Values estimated by a neural network for known or invented materials

When a S substitutional on N (S_N) in pyrite-type N2Si is calculated with ML-DFT-HSE06 (remark: further charges may be stable), the (1+/0) charge transition level below the CBM is 2.37 eV.